# Learned estimates of DFT results for possibly hypothetical materials (not simulated directly)

crystalline Fe3Ti on amorphous ZrO2 | ML-DFT-r2SCAN (remark: a learned potential made the glass; this method failed a lab check) | eWF: 3.92 eV